Formula  Symmetry  System  Theory  Remark  Charge-state transition level (0/+1) referenced to the VBM [eV]
Ca(N3)2  Fddd  O on N's site  ML-r2SCAN with HSE06 band edges  further charges may be stable  1.84